Q: What does ML-r²SCAN+rVV10 shifted to the HSE06 gap give for CaPaBr6 (space group C2/m)?
A: The energy at which direct absorption first reaches 1 per micrometre is 4.34 eV.

Q: What does ML-r²SCAN shifted to the HSE06 gap give for CrTa(AsO4)2(SO4) (space group Cc)?
A: The energy at which direct absorption first reaches 1 per micrometre is 4.20 eV.

Task: estimate the ML-r²SCAN+rVV10 shifted to the HSE06 gap result for Mn14H28InN2O16P4 (space group P-1).
Answer: energy at which direct absorption first reaches 1 per micrometre 4.16 eV

Task: estimate the ML-r²SCAN+U shifted to the HSE06 gap result for AgScCaF6 (space group C2).
Answer: energy at which direct absorption first reaches 1 per micrometre 5.84 eV